| crystal | symmetry | functional | static dielectric constant |
|---|---|---|---|
| KHgAuS2 | P2/c | ML-r2SCAN and r2SCAN+rVV10 | 10.6 |
| Mg4GeSiO8 | F-43m | ML-r2SCAN meta-GGA | 7.7 |